Estimated by a model fitted to DFT

| Compound | Functional | Remark | Result |
|---|---|---|---|
| P6/mmm YGa2(0001) on P63/mmc LaSeF(10-12) | ML-predicted r2SCAN+rVV10 | this method failed a lab check: work of separation | work per unit area to separate the interface into two free surfaces 1.56 J/m^2 |
| tetragonal RuIn3(001)/cubic LiCl(100) | ML-predicted r2SCAN+rVV10 | - | work per unit area to separate the interface into two free surfaces 0.32 J/m^2 |
| TiO2(101) (I4_1/amd)/M-LiTa3O8(110) | ML-predicted r2SCAN+rVV10 | - | work per unit area to separate the interface into two free surfaces 0.44 J/m^2 |
| cubic YSe(100)/B2 YbIn(110) | ML-predicted r2SCAN+rVV10 | - | work per unit area to separate the interface into two free surfaces 1.07 J/m^2 |
| P-31c Ti6O(0001) on Fm-3m NiSi2(111) | ML-predicted r2SCAN+rVV10 | - | work per unit area to separate the interface into two free surfaces 3.95 J/m^2 |
| orthorhombic MoP2(010)/orthorhombic BaBr2(101) | ML-predicted r2SCAN+rVV10 | this method failed a lab check: work of separation | work per unit area to separate the interface into two free surfaces 0.41 J/m^2 |
| hexagonal PtSn(10-10)/orthorhombic Pt2Ge3(001) | ML-predicted r2SCAN+rVV10 | - | work per unit area to separate the interface into two free surfaces 1.86 J/m^2 |
| C49 ZrSi2(010)/orthorhombic BaZnF4(110) | ML-predicted r2SCAN+rVV10 | this method failed a lab check: work of separation | work per unit area to separate the interface into two free surfaces 1.7 J/m^2 |
| Fm-3m Pt(111) on R-3m Bi(01-12) | ML-predicted r2SCAN+rVV10 | - | work per unit area to separate the interface into two free surfaces 2.42 J/m^2 |
| Au(001) on rock salt-type TiC(001) | ML-predicted r2SCAN+rVV10 | this method has passed no lab check, and failed one on pairs that react | reversible work per unit area to separate the interface into two free surfaces 1.86 J/m^2 |
| Cu(111) on B-ended aluminium diboride-type MgB2(0001) | ML-predicted r2SCAN+rVV10 | this method has passed no lab check, and failed one on pairs that react | reversible work per unit area to separate the interface into two free surfaces 4.03 J/m^2 |
| hexagonal Ru(0001)/cubic AuZn(111) | ML-predicted r2SCAN+rVV10 | - | work per unit area to separate the interface into two free surfaces 3.39 J/m^2 |
| hexagonal YSi2(10-11)/hexagonal close-packed Lu(10-11) | ML-predicted r2SCAN+rVV10 | - | work per unit area to separate the interface into two free surfaces 2.63 J/m^2 |
| P63/mmc AuSn(10-11) on P4/mbm Ta3B2(110) | ML-predicted r2SCAN+rVV10 | - | work per unit area to separate the interface into two free surfaces 3.14 J/m^2 |
| MAX-phase V2GaC(10-10)/orthorhombic FeAl6(100) | ML-predicted r2SCAN+rVV10 | - | work per unit area to separate the interface into two free surfaces 1.92 J/m^2 |
| NaCl-type TbAs(100)/face-centered cubic Pd(111) | ML-predicted r2SCAN+rVV10 | - | work per unit area to separate the interface into two free surfaces 2.77 J/m^2 |
| cubic ScAl3(100)/cubic NaBr(100) | ML-predicted r2SCAN+rVV10 | this method failed a lab check: work of separation | work per unit area to separate the interface into two free surfaces 0.72 J/m^2 |
| cubic TiC(100)/orthorhombic AlO2H(100) | ML-predicted r2SCAN+rVV10 | this method failed a lab check: work of separation | work per unit area to separate the interface into two free surfaces 0.44 J/m^2 |
| orthorhombic CaAg(001)/rhombohedral InSe(0001) | ML-predicted r2SCAN+rVV10 | this method failed a lab check: work of separation | work per unit area to separate the interface into two free surfaces 0.99 J/m^2 |
| P63/mmc AuSn(0001) on Fm-3m Li2O(111) | ML-predicted r2SCAN+rVV10 | this method failed a lab check: work of separation | work per unit area to separate the interface into two free surfaces 0.59 J/m^2 |
| cubic Laves phase YRh2(110)/trigonal Co2AlSi2(11-20) | ML-predicted r2SCAN+rVV10 | - | work per unit area to separate the interface into two free surfaces 3.57 J/m^2 |
| rhombohedral LiPb(01-12)/monoclinic Ga4GeO8(001) | ML-predicted r2SCAN+rVV10 | this method failed a lab check: work of separation | work per unit area to separate the interface into two free surfaces 1.51 J/m^2 |
| P-62m Pt2Ge(10-11) on C2/m Nb2Se(001) | ML-predicted r2SCAN+rVV10 | - | work per unit area to separate the interface into two free surfaces 1.76 J/m^2 |
| tetragonal SrGa4(101)/orthorhombic GaO2H(100) | ML-predicted r2SCAN+rVV10 | this method failed a lab check: work of separation | work per unit area to separate the interface into two free surfaces 0.82 J/m^2 |
| trigonal La2O2S(01-11)/monoclinic NdS2(100) | ML-predicted r2SCAN+rVV10 | - | work per unit area to separate the interface into two free surfaces 1.13 J/m^2 |
| orthorhombic Ir3Si4(100)/D03-ordered Fe3Al(100) | ML-predicted r2SCAN+rVV10 | - | work per unit area to separate the interface into two free surfaces 4.24 J/m^2 |
| hexagonal NiSb(0001)/face-centered cubic Pb(100) | ML-predicted r2SCAN+rVV10 | - | work per unit area to separate the interface into two free surfaces 2.17 J/m^2 |
| Tl(0001) on Si-ended RuSi(111) (caesium chloride structure) | ML-predicted r2SCAN+rVV10 | this method has passed no lab check, and failed one on pairs that react | reversible work per unit area to separate the interface into two free surfaces 1.34 J/m^2 |
| hexagonal Ti2GaC(0001)/orthorhombic NiGe(001) | ML-predicted r2SCAN+rVV10 | - | work per unit area to separate the interface into two free surfaces 3.88 J/m^2 |
| cubic CoSi(110)/α-Al(110) | ML-predicted r2SCAN+rVV10 | - | work per unit area to separate the interface into two free surfaces 2.4 J/m^2 |
| B3 BeTe(110)/cubic ZnAl2O4(110) | ML-predicted r2SCAN+rVV10 | - | work per unit area to separate the interface into two free surfaces 1.59 J/m^2 |
| hexagonal Tc(10-10)/trigonal InSiTe3(0001) | ML-predicted r2SCAN+rVV10 | this method failed a lab check: work of separation | work per unit area to separate the interface into two free surfaces 1.86 J/m^2 |